Ti₂NbBi₂O₈ (P4/mbm); ML-DFT (r2SCAN) (remark: without LO-TO splitting); top zone-centre optical mode 755 cm⁻¹
BaRh₂Bi₂ (P4/nmm), (103)-oriented surface; ML-r2SCAN+rVV10; work function 3.6 eV